Estimated by a model fitted to DFT

## crystalline InGaZnO4, with Ga and Zn ordered in rows, substitutional Mg on the Ga site as a nearest neighbour of one As atom in place of a host Zn atom
ML-estimated HSE06 results
binding energy with the Fermi level at the valence band's top: 0.66 eV

## 4H-SiC, F_i-Li_i complex
estimated HSE06 results
binding energy of the pair in charge state +2: 0.34 eV

## diamond cubic Si (Fd-3m), S_Si substitution paired with a Fe atom at an interstitial site
ML-predicted HSE06 results
binding energy (positive if they attract) (S_Si(0) + Fe_i(0) → S_Si–Fe_i(0)): 0.96 eV

## h-BN, Ga on B's site next to interstitial Mn
estimated HSE06 results
binding energy for E_F pinned at the conduction band's bottom: 2.06 eV

## diamond, complex of an arsenic atom occupying a carbon site and a potassium interstitial
ML-estimated HSE06 results
binding energy associated with As_C(0) + K_i(+1) + 2 e⁻ → As_C–K_i(-1): 1.61 eV

## wurtzite AlN (P63mc), Ga on the N sublattice directly beside C on the N sublattice
surrogate HSE06 results
binding energy of the 0 complex: 1.53 eV

## monoclinic HfO2 (P21/c), nearest-neighbor pair of interstitial O and substitutional Be on the Hf sublattice
ML-predicted HSE06 results
binding energy of the neutral pair: 1.93 eV

## α-quartz SiO2, first-neighbour pair formed by the P_Si substitutional defect and an extra Na atom between lattice sites
estimated HSE06 results
binding energy (attraction positive) for P_Si(+1) + Na_i(+1) → P_Si–Na_i(+2): -1.29 eV

## rutile GeO2 (P42/mnm), Be on Ge's site next to Mg on Ge's site
ML-predicted HSE06 results
binding energy when E_F lies at the conduction band's bottom: -1.5 eV

## bixbyite In2O3 (Ia-3), As on O's site next to Br on O's site
surrogate HSE06 results
binding energy (positive if they attract) (As_O(+5) + Br_O(+1) → As_O–Br_O(+6)): -1.08 eV

## 2H-WSe2, nearest-neighbour configuration of a single Si atom replacing Se and the Zn_W substitutional defect
ML-HSE06 results
binding energy, neutral complex from neutral partners: 1.25 eV

## wurtzite GaN, Mg substituting for Ga next to the Cu_i defect
estimated HSE06 results
energy released by the reaction Mg_Ga(-1) + Cu_i(+1) → Mg_Ga–Cu_i(0): 0.88 eV

## β-Ga2O3, nearest-neighbour configuration of substitutional S on the O site and one Sc atom in place of a host Ga atom
estimated HSE06 results
fixed-charge binding energy for S_O(0) + Sc_Ga(0) → S_O–Sc_Ga(0): -0.31 eV

## rhombohedral LaAlO3, complex of substitutional Ba on the La site and substitutional Mo on the La site at nearest-neighbour separation
estimated HSE06 results
binding energy (positive if they attract) (Ba_La(-1) + Mo_La(-2) → Ba_La–Mo_La(-3)): -0.18 eV

## HfSiO4 (I41/amd), nearest-neighbour pair of one Te atom in place of a host O atom and the Ga-on-Si substitution
ML-estimated HSE06 results
equilibrium binding energy at the valence band's top: 3.13 eV

## monoclinic ZrO2, nearest-neighbor pair of Sn substituting for Zr and Mg at a Zr site
ML-predicted HSE06 results
stabilization energy of the pair in Mg_Zr(-2) + Sn_Zr(0) → Mg_Zr–Sn_Zr(-2): 0.12 eV

## zinc-blende GaP, nearest-neighbor pair of a vacant Ga site and F on the P site
estimated HSE06 results
pair binding energy for a Fermi level at the valence band's top: 1.86 eV

## HfZrO4 (Pc), manganese in place of one zirconium atom paired with substitutional nitrogen on the oxygen sublattice, an ordered alloy
estimated HSE06 results
binding energy (positive if they attract) (Mn_Zr(0) + N_O(+4) → Mn_Zr–N_O(+4)): 1.73 eV

## zincite (ZnO), Ni_i-Ni_i complex
ML-estimated HSE06 results
pair binding energy at total charge +1: 0.3 eV

## zinc-blende GaAs, complex of As replacing a Ga atom and a vacancy on the Ga site
estimated HSE06 results
fixed-charge binding energy for As_Ga(+1) + v_Ga(-2) → As_Ga–v_Ga(-1): 1.47 eV

## zinc-blende CdTe, Si-on-Te substitution and Ag on the Cd sublattice side by side
ML-HSE06 results
complex binding energy, Ag_Cd(-1) + Si_Te(-2) → Ag_Cd–Si_Te(-3): -0.76 eV

## theta-Al2O3, 1NN complex of the Mn-on-Al substitution with N substituting for O
ML-estimated HSE06 results
binding energy of the complex formed via Mn_Al(0) + N_O(-1) → Mn_Al–N_O(-1): 0.64 eV

## In0.5Ga0.5As, with In and Ga in alternate (001) planes (the real alloy is mostly random), nearest-neighbor pair of a Ta_In substitution and Mg in place of one In atom
surrogate HSE06 results
binding energy for all-neutral constituents: 0.88 eV

## β-Si3N4 (P63/m), sulfur in place of one nitrogen atom beside phosphorus substituting for silicon
ML-estimated HSE06 results
binding energy (positive if they attract) (P_Si(-1) + S_N(-1) → P_Si–S_N(-2)): 2.43 eV

## zinc-blende AlAs (F-43m), Ba_Al-Ga_Al complex
surrogate HSE06 results
binding energy, neutral complex from neutral partners: 0.16 eV

## diamond-cubic Ge (Fd-3m), one C atom in place of a host Ge atom as a nearest neighbour of interstitial Cl
ML-predicted HSE06 results
binding energy when E_F lies at the valence band's top: 0.5 eV